Learned estimates of DFT results for possibly hypothetical materials.

We ran ML-HSE06+SOC on the interface of Hg0.3125Zn0.6875Se with MgSe0.9375Te0.0625, coherently strained to (110)-oriented InP (remark: this method failed a lab check) and found that its hole barrier from the first layer into the second is 0.75 eV.

We ran ML-HSE06+SOC on InAs0.6875P0.3125/GaP0.5625Sb0.4375 on InP(001) (remark: this method failed a lab check) and found that its hole barrier from the first layer into the second is -0.29 eV.

When the interface of GaAs0.9375P0.0625 with InAs0.25P0.75, coherently strained to (001)-oriented AlAs0.875P0.125 is calculated with ML-HSE06+SOC (remark: this method failed a lab check), the hole barrier from the first layer into the second is 0.07 eV.

When the interface of MgS0.375Te0.625 with InAs0.875Sb0.125, coherently strained to (110)-oriented InP is calculated with ML-HSE06+SOC (remark: this method failed a lab check), the hole barrier from the first layer into the second is -1.11 eV.

We ran ML-HSE06+SOC on the interface of Al0.375Ga0.625P with Al0.125Ga0.875As0.5625Sb0.4375, coherently strained to (110)-oriented GaSb (remark: this method failed a lab check) and found that its hole barrier from the first layer into the second is -0.48 eV.

When the interface of In0.1875Ga0.8125Sb with In0.375Al0.625As, coherently strained to (110)-oriented InAs is calculated with ML-HSE06+SOC (remark: this method failed a lab check), the hole barrier from the first layer into the second is 0.88 eV.

When the interface of GaAs0.3125Sb0.6875 with AlAs0.5625Sb0.4375, coherently strained to (001)-oriented In0.375Al0.625As is calculated with ML-HSE06+SOC (remark: this method failed a lab check), the hole barrier from the first layer into the second is 0.73 eV.

When the interface of In0.5625Ga0.4375As with In0.25Ga0.75As0.5P0.5, coherently strained to (001)-oriented InP is calculated with ML-HSE06+SOC (remark: this method failed a lab check), the hole barrier from the first layer into the second is 0.03 eV.

When the interface of In0.625Al0.375As0.9375P0.0625 with AlAs0.375Sb0.625, coherently strained to (001)-oriented In0.6875Ga0.3125As is calculated with ML-HSE06+SOC (remark: this method failed a lab check), the hole barrier from the first layer into the second is -0.28 eV.

When In0.5Al0.1875Ga0.3125As/Al0.625Ga0.375As0.375Sb0.625 on Si0.28125Ge0.59375Sn0.125(001) is calculated with ML-HSE06+SOC (remark: this method failed a lab check), the hole barrier from the first layer into the second is -0.46 eV.

We ran ML-HSE06+SOC on the interface of In0.5625Ga0.4375As with ZnSe0.75Te0.25, coherently strained to (110)-oriented GaAs (remark: this method failed a lab check) and found that its hole barrier from the first layer into the second is 0.71 eV.

When the interface of Zn0.375Cd0.625Se with In0.125Al0.875Sb, coherently strained to (001)-oriented InAs is calculated with ML-HSE06+SOC (remark: this method failed a lab check), the hole barrier from the first layer into the second is -1.17 eV.

When the interface of InP with Si0.78125Ge0.21875, coherently strained to (001)-oriented Ge is calculated with ML-HSE06+SOC (remark: this method failed a lab check), the hole barrier from the first layer into the second is -0.29 eV.

When the interface of In0.4375Ga0.5625P0.4375Sb0.5625 with In0.8125Al0.1875As0.4375P0.5625, coherently strained to (001)-oriented GaP is calculated with ML-HSE06+SOC (remark: this method failed a lab check), the hole barrier from the first layer into the second is 0.91 eV.

We ran ML-HSE06+SOC on the interface of InSb with Al0.125Ga0.875Sb, coherently strained to (001)-oriented ZnTe (remark: this method failed a lab check) and found that its hole barrier from the first layer into the second is 0.36 eV.

We ran ML-HSE06+SOC on the interface of In0.3125Ga0.6875As0.375Sb0.625 with AlSb, coherently strained to (001)-oriented In0.375Al0.625Sb (remark: this method failed a lab check) and found that its hole barrier from the first layer into the second is 0.38 eV.